Surrogate-model predictions for possibly hypothetical materials (not simulated directly).

Calculations on Ag$_2$Bi$_2$Cs$_2$Zn (C2/m) with ML-HSEsol yield a predicted VBM–CBM gap of 1.53 eV. Calculations on Fr2Rb3KCl6 (C2/m) with ML-HSE06 yield a predicted VBM–CBM gap of 5.99 eV. Calculations on CaBa23Bi15S60(NS4) (R3m) with ML-HSE06 yield a predicted VBM–CBM gap of 2.01 eV. Calculations on Lu$_2$O$_6$PtZn (R-3) with ML-HSE06 yield a predicted VBM–CBM gap of 3.80 eV. With ML-HSE06, we obtain for C4H12N2O8TeU (C2/m, no. 12) a predicted VBM–CBM gap of 4.33 eV. With ML-HSE06, we obtain for C$_2$H$_2$FN$_3$ (Pca2$_1$) a predicted VBM–CBM gap of 6.41 eV. Calculations on CaLi$_2$MgP$_2$ (P3m1) with ML-G0W0 with spin-orbit coupling yield a predicted VBM–CBM gap of 2.24 eV. Calculations on Se$_4$SiSn (I4/mcm) with ML-GW (G0W0@HSE06) yield a predicted VBM–CBM gap of 1.80 eV. Calculations on Br$_2$RuS (P-1) with ML-HSE06 yield a predicted VBM–CBM gap of 1.89 eV. With ML-HSE06, we obtain for Ag$_4$Ca$_2$GeSn$_3$ (P-4m2) a predicted VBM–CBM gap of 0.00 eV. With ML-HSE06, we obtain for Li22La3Mg13N19 (C2/m) a predicted VBM–CBM gap of 2.80 eV. With ML-HSE06, we obtain for AuCaNi (Imma) a predicted VBM–CBM gap of 0.00 eV. With ML-HSE06, we obtain for As$_8$Ba$_3$Ge$_2$P$_4$Sn$_6$ (P2$_1$/c) a predicted VBM–CBM gap of 1.15 eV. Calculations on LaMg3N3 (P-3m1) with ML-HSE06 yield a predicted VBM–CBM gap of 2.35 eV. Calculations on SrIn2SiSe2S4 (Fdd2) with ML-HSE06+D3 yield a predicted VBM–CBM gap of 3.04 eV. With ML-HSE06+D3, we obtain for GaKS$_4$Sr$_2$ (I-42m) a predicted VBM–CBM gap of 3.83 eV.